LiCl(001) (rock salt type)/Ga(010) interface by ML-r²SCAN+rVV10 (remark: this method failed a lab check) -> interfacial work of separation 0.19 J/m2
TiO₂(110) (rutile structure)/CoAl(110) interface by ML-r²SCAN+rVV10 (remark: this method failed a lab check) -> interfacial work of separation 1.44 J/m2
Au(111) on Ti2N(110) (anti-rutile structure) by ML-r²SCAN+rVV10 (remark: this method failed a lab check) -> interfacial work of separation 3.36 J/m2
CoSi(110) (FeSi type)/Ce(111) interface by ML-r²SCAN+rVV10 (remark: this method failed a lab check) -> interfacial work of separation 3.26 J/m2
Sr-terminated SrVO₃(001) (cubic perovskite type)/Rh(111) interface by ML-r²SCAN+rVV10 (remark: this method failed a lab check) -> interfacial work of separation 1.29 J/m2
Ni₂Si(101) (Co2Si type)/Sr(111) interface by ML-r²SCAN+rVV10 (remark: this method failed a lab check) -> interfacial work of separation 2.30 J/m2
WSi₂(110) (molybdenum disilicide type)/Sc(0001) interface by ML-r²SCAN+rVV10 (remark: this method failed a lab check) -> interfacial work of separation 3.92 J/m2
PdCoO₂(01−12) (delafossite type)/Cu(111) interface by ML-r²SCAN+rVV10 (remark: this method failed a lab check) -> interfacial work of separation 2.11 J/m2
Si-terminated La₂SiO₅(010) (X1 oxyorthosilicate type)/Au(001) interface by ML-r²SCAN+rVV10 (remark: this method failed a lab check) -> interfacial work of separation 0.72 J/m2
Pt₂Si(112) (ThH2 type)/Al(001) interface by ML-r²SCAN+rVV10 (remark: this method failed a lab check) -> interfacial work of separation 3.00 J/m2
Ta₂C(01−12) (anti-CdI2 type)/NiAl(110) interface by ML-r²SCAN+rVV10 (remark: this method failed a lab check) -> interfacial work of separation 3.28 J/m2
Mo₂C(101) (ζ-Fe2N type)/Pt(001) interface by ML-r²SCAN+rVV10 (remark: this method failed a lab check) -> interfacial work of separation 4.55 J/m2
MgTiO₃(0001) (ilmenite type)/Fe(110) interface by ML-r²SCAN+rVV10 (remark: this method failed a lab check) -> interfacial work of separation 1.16 J/m2
W₂C(111) (ζ-Fe2N type)/Mo(110) interface by ML-r²SCAN+rVV10 (remark: this method failed a lab check) -> interfacial work of separation 4.49 J/m2
Pb(001) on ZnF2(110) (rutile structure) by ML-r²SCAN+rVV10 (remark: this method failed a lab check) -> interfacial work of separation 0.42 J/m2
RuO₂(110) (rutile type)/AgMg(110) interface by ML-r²SCAN+rVV10 (remark: this method failed a lab check) -> interfacial work of separation 2.56 J/m2
NbN(001) (rock salt type)/Ag(001) interface by ML-r²SCAN+rVV10 (remark: this method failed a lab check) -> interfacial work of separation 1.54 J/m2
Mo(110) on TiSi2(001) (C49 structure) by ML-r²SCAN+rVV10 (remark: this method failed a lab check) -> interfacial work of separation 4.50 J/m2
TaB(101) (CrB type)/CuZn(110) interface by ML-r²SCAN+rVV10 (remark: this method failed a lab check) -> interfacial work of separation 3.35 J/m2
Cr(110) on Sr-ended SrHfO3(101) (orthorhombic perovskite structure) by ML-r²SCAN+rVV10 (remark: this method failed a lab check) -> interfacial work of separation 1.30 J/m2
Sb₂O₃(100) (valentinite type)/W(110) interface by ML-r²SCAN+rVV10 (remark: this method failed a lab check) -> interfacial work of separation 1.04 J/m2
TiN(001) (rock salt type)/Fe(110) interface by ML-r²SCAN+rVV10 (remark: this method failed a lab check) -> interfacial work of separation 2.73 J/m2
W₂C(101) (ζ-Fe2N type)/Re(0001) interface by ML-r²SCAN+rVV10 (remark: this method failed a lab check) -> interfacial work of separation 4.80 J/m2
SiO₂(110) (rutile structure)/Pt(001) interface by ML-r²SCAN+rVV10 (remark: this method failed a lab check) -> interfacial work of separation 1.06 J/m2
CoAl(110) on AlN(11−20) (wurtzite structure) by ML-r²SCAN+rVV10 (remark: this method failed a lab check) -> interfacial work of separation 2.12 J/m2
Si₃N₄(10−10) (α-silicon nitride structure)/TiAl(101) interface by ML-r²SCAN+rVV10 (remark: this method failed a lab check) -> interfacial work of separation 3.02 J/m2
SrSnO₃(001) (orthorhombic perovskite type)/Ta(110) interface by ML-r²SCAN+rVV10 (remark: this method failed a lab check) -> interfacial work of separation 3.80 J/m2
Ti-terminated Ti₅Si₃(10−11) (Mn5Si3 type)/Rh(111) interface by ML-r²SCAN+rVV10 (remark: this method failed a lab check) -> interfacial work of separation 5.20 J/m2
ZnAl₂O₄(001) (spinel type)/Ag(001) interface by ML-r²SCAN+rVV10 (remark: this method failed a lab check) -> interfacial work of separation 0.75 J/m2
ZrSiO₄(101) (zircon type)/Pd(001) interface by ML-r²SCAN+rVV10 (remark: this method failed a lab check) -> interfacial work of separation 1.46 J/m2
Sn-terminated Ti₂SnC(0001) (211 MAX type)/CuZn(110) interface by ML-r²SCAN+rVV10 (remark: this method failed a lab check) -> interfacial work of separation 2.00 J/m2
AgMg(110) on Ni2B(112) (CuAl2 structure) by ML-r²SCAN+rVV10 (remark: this method failed a lab check) -> interfacial work of separation 2.88 J/m2